Estimated by a model fitted to DFT

compound; theory; remark; result
CuAu(001) on a BaWO4(101) substrate; ML-r2SCAN+rVV10; this method failed a lab check: work of separation; interface separation energy 0.7 J/m²
Rh2P(100) on a La2O2S(01-11) substrate; ML-r2SCAN+rVV10; this method failed a lab check: work of separation; interface separation energy 1.8 J/m²
TiRe(110) on a Ta3N5(001) substrate; ML-r2SCAN+rVV10; this method failed a lab check: work of separation; interface separation energy 3.5 J/m²
Imm2 Cu2SnTe3(101) on Fm-3m CaF2(111); ML-r2SCAN+rVV10; this method failed a lab check: work of separation; interface separation energy 0.2 J/m²
ZnRh2O4(100) on a PbS(100) substrate; ML-r2SCAN+rVV10; -; interface separation energy 1.5 J/m²
IrGe4(10-10) on an YPo(100) substrate; ML-r2SCAN+rVV10; -; interface separation energy 1.6 J/m²
ZrRh3(110) on a V3Sb(110) substrate; ML-r2SCAN+rVV10; -; interface separation energy 6.2 J/m²
Rh(001) on top of Mo-terminated Mo2B(001) (CuAl2 type); ML-r2SCAN+rVV10; this method has passed no lab check, and failed one on pairs that react; work of interfacial separation per unit area 6.1 J/m²
Mo3Te4(10-11) on a Cu3Al(001) substrate; ML-r2SCAN+rVV10; -; interface separation energy 1.2 J/m²
Pt3Te4(0001) on a Na2PtO2(011) substrate; ML-r2SCAN+rVV10; this method failed a lab check: work of separation; interface separation energy 0.5 J/m²
ZrCl2(0001) on a ZnWO4(110) substrate; ML-r2SCAN+rVV10; -; interface separation energy 0.3 J/m²
Y2C(0001) on a GeSe(100) substrate; ML-r2SCAN+rVV10; this method failed a lab check: work of separation; interface separation energy 2.1 J/m²
WC(10-10) on a TaBO4(110) substrate; ML-r2SCAN+rVV10; this method failed a lab check: work of separation; interface separation energy 1.1 J/m²
I4/mcm Ba3SiO5(112) on Fm-3m BaF2(110); ML-r2SCAN+rVV10; -; interface separation energy 0.8 J/m²
RbSmS2(10-14) on a KTbS2(10-14) substrate; ML-r2SCAN+rVV10; -; interface separation energy 1 J/m²
Pb(001) on top of W2C(101) (ζ-Fe2N type); ML-r2SCAN+rVV10; this method has passed no lab check, and failed one on pairs that react; work of interfacial separation per unit area 2 J/m²
Nb4O5(100) on a Nb4AlC3(0001) substrate; ML-r2SCAN+rVV10; -; interface separation energy 3.5 J/m²
I4122 CdAs2(100) on Immm Li2PdO2(001); ML-r2SCAN+rVV10; -; interface separation energy 0.5 J/m²
Rb2CaH4(001) on a CaHBr(001) substrate; ML-r2SCAN+rVV10; -; interface separation energy 0.1 J/m²
Pm-3m Ti3InN(100) on Pm-3m SrMg(111); ML-r2SCAN+rVV10; -; interface separation energy 1.9 J/m²
AgGaSe2(110) on a WSe2(0001) substrate; ML-r2SCAN+rVV10; -; interface separation energy 0.2 J/m²
Fd-3m TiW(100) [bcc (100)] on Fd-3m LaMg2(110); ML-r2SCAN+rVV10; -; interface separation energy 2.3 J/m²
cubic ZnS(110) on a K2Pt(110) substrate; ML-r2SCAN+rVV10; -; interface separation energy 0.8 J/m²
F-43m YNiBi(110) on Pnma GeSe(100); ML-r2SCAN+rVV10; -; interface separation energy 1 J/m²